{"formula": "CsAuThTe₃", "sg": "Cmcm", "case": "neutral Th vacancy defect, Th-rich", "xc": "ML-r2SCAN+rVV10", "energy of formation [eV]": 6.3}
{"formula": "Ca₃Lu₄O₉", "sg": "R3", "case": "neutral O vacancy defect, O-rich", "xc": "ML-DFT (r2SCAN)", "energy of formation [eV]": 6.8}
{"formula": "ZnPtF₆", "sg": "R-3", "case": "neutral Pt vacancy defect, Pt-rich", "xc": "ML-r2SCAN+U", "energy of formation [eV]": 9.8}
{"formula": "MgAl₂O₄ (magnesium aluminate)", "sg": "Fd-3m", "case": "neutral O vacancy defect, O-rich", "xc": "ML-DFT (r2SCAN)", "energy of formation [eV]": 7.3}
{"formula": "Ru₆Pd₁₆P₇", "sg": "Fm-3m", "case": "neutral Pd vacancy defect, Pd-rich", "xc": "ML-DFT (r2SCAN)", "energy of formation [eV]": 0.7}
{"formula": "Na₂IrN", "sg": "Immm", "case": "neutral N vacancy defect, N-rich", "xc": "ML-DFT (r2SCAN)", "energy of formation [eV]": 2.9}
{"formula": "AgHg₂GeSe₄", "sg": "I-42m", "case": "neutral Ag vacancy defect, Ag-rich", "xc": "ML-DFT (r2SCAN)", "energy of formation [eV]": 0.3}
{"formula": "ordered Hg₀.₄Cd₀.₄Zn₀.₂Se", "sg": "I-4m2", "case": "neutral Se vacancy defect, Se-rich", "xc": "ML-DFT (r2SCAN)", "energy of formation [eV]": 1.6}
{"formula": "ordered CdSn₀.₅Ge₀.₅P₂", "sg": "I-4", "case": "neutral Cd vacancy defect, Cd-rich", "xc": "ML-DFT (r2SCAN)", "energy of formation [eV]": 2.9}
{"formula": "Zr4HfN2", "sg": "Cmcm", "case": "neutral N vacancy, N-rich", "xc": "ML-DFT (r2SCAN)", "energy of formation [eV]": 4.3}
{"formula": "Na₁₁V₄O₁₆", "sg": "P-31m", "case": "neutral O vacancy defect, O-rich", "xc": "ML-DFT (r2SCAN)", "energy of formation [eV]": 0.2}
{"formula": "Ag₂ZnSnO₄", "sg": "Pc", "case": "neutral O vacancy defect, O-rich", "xc": "ML-r2SCAN+rVV10", "energy of formation [eV]": 2.3}
{"formula": "SnSiO4", "sg": "P-421m", "case": "neutral O vacancy, O-rich", "xc": "ML-hybrid DFT (HSE06)", "energy of formation [eV]": 4.2}
{"formula": "ordered Mg₀.₂₅Hg₀.₂₅Zn₀.₅Te", "sg": "I-42m", "case": "neutral Te vacancy defect, Te-rich", "xc": "ML-r2SCAN+rVV10", "energy of formation [eV]": 2.3}
{"formula": "NaRu₂O₄", "sg": "Pnma", "case": "neutral O vacancy defect, O-rich", "xc": "ML-DFT (r2SCAN)", "energy of formation [eV]": 3.6}
{"formula": "NbRhMg", "sg": "Pnma", "case": "neutral Nb vacancy defect, Nb-rich", "xc": "ML-DFT (r2SCAN)", "energy of formation [eV]": 2.2}
{"formula": "NiUO₃", "sg": "Pnma", "case": "neutral O vacancy defect, O-rich", "xc": "ML-DFT (r2SCAN)", "energy of formation [eV]": 5.2}
{"formula": "Zr₃Zn₃Al₂", "sg": "Cmcm", "case": "neutral Al vacancy defect, Al-rich", "xc": "ML-DFT (r2SCAN)", "energy of formation [eV]": 2.6}
{"formula": "CoBi₃", "sg": "Cmce", "case": "neutral Bi vacancy defect, Bi-rich", "xc": "ML-DFT (r2SCAN)", "energy of formation [eV]": 0.8}
{"formula": "Ag2AuGa", "sg": "P4/mmm", "case": "neutral Ag vacancy, Ag-rich", "xc": "ML-DFT (r2SCAN)", "energy of formation [eV]": 0.3}
{"formula": "AlIrO₄", "sg": "P2/c", "case": "neutral O vacancy defect, O-rich", "xc": "ML-DFT (r2SCAN)", "energy of formation [eV]": 3.1}
{"formula": "VNi", "sg": "Cmmm", "case": "neutral Ni vacancy, Ni-rich", "xc": "ML-DFT (r2SCAN)", "energy of formation [eV]": 2.5}
{"formula": "ZnAl₅Si", "sg": "R3m", "case": "neutral Al vacancy defect, Al-rich", "xc": "ML-DFT (r2SCAN)", "energy of formation [eV]": 0.3}
{"formula": "Sc₂AlHSeO₄", "sg": "P2₁", "case": "neutral O vacancy defect, O-rich", "xc": "ML-DFT (r2SCAN)", "energy of formation [eV]": 5.8}
{"formula": "Zr₄RuRh₃", "sg": "I4/mmm", "case": "neutral Zr vacancy defect, Zr-rich", "xc": "ML-DFT (r2SCAN)", "energy of formation [eV]": 2.0}
{"formula": "NaAlSi2O6", "sg": "C2/c", "case": "neutral Si vacancy, Si-rich", "xc": "ML-DFT (r2SCAN)", "energy of formation [eV]": 13.5}
{"formula": "ordered SrTe₀.₅Se₀.₅", "sg": "P6₃/mmc", "case": "neutral Se vacancy defect, Se-rich", "xc": "ML-r2SCAN+rVV10", "energy of formation [eV]": 5.3}
{"formula": "Na₁₅Ag(CN₂)₈", "sg": "Cm", "case": "neutral N vacancy defect, N-rich", "xc": "ML-DFT (r2SCAN)", "energy of formation [eV]": 2.4}
{"formula": "PdMo₂O₇", "sg": "P2₁/c", "case": "neutral O vacancy defect, O-rich", "xc": "ML-DFT (r2SCAN)", "energy of formation [eV]": 3.3}
{"formula": "Ni₂AuGa", "sg": "P4/mmm", "case": "neutral Ga vacancy defect, Ga-rich", "xc": "ML-r2SCAN+rVV10", "energy of formation [eV]": 2.4}
{"formula": "CaY₂Tm₂Al₆O₁₆", "sg": "P1", "case": "neutral Ca vacancy defect, Ca-rich", "xc": "ML-DFT (r2SCAN)", "energy of formation [eV]": 9.6}
{"formula": "Zr₁₂NiPd₂Pt", "sg": "P4/mbm", "case": "neutral Ni vacancy defect, Ni-rich", "xc": "ML-DFT (r2SCAN)", "energy of formation [eV]": 2.1}